About these data: all values are estimated by a machine-learned model of the named method and are neither calculated nor measured. Some random noise has been added.

The entry for a complex of vanadium in an interstitial position and Sb replacing Hf in zircon-type HfSiO4 records the estimated HSE06 hybrid DFT binding energy Eb (energy cost of separating the pair) for neutral defects as 2.6 eV.
With estimated HSE06 hybrid DFT, the pairing energy for neutral pair from neutral constituents (positive = bound) for B on La's site next to Pt on La's site in hexagonal La2O3 (P-3m1) is about -0.1 eV.
The estimated HSE06 hybrid DFT result for the binding energy Eb (neutral pair from neutral constituents, positive means attraction) of Nb on Ge's site next to interstitial Mo in diamond-cubic Ge (Fd-3m) is 1.8 eV.
System: Ta-terminated ε-TaN-type TaN(0001) coated with Ag(111), with carbon at 0.92 monolayer coverage at the boundary (remark: this method has passed no lab check, and failed one on pairs that react); functional: estimated r2SCAN+rVV10; separation energy per unit area (after relaxation, impurity kept on the side that minimizes the energy): 1.0 J/m^2.
Property: impurity-modified work of separation; system: an overlayer of Mo(110) on Ni2Si(100) with 7.7 sulfur atoms per square nanometre at the buried interface (remark: this method has passed no lab check, and failed one on pairs that react); estimated r2SCAN+rVV10 value: about 1.82 J/m^2.
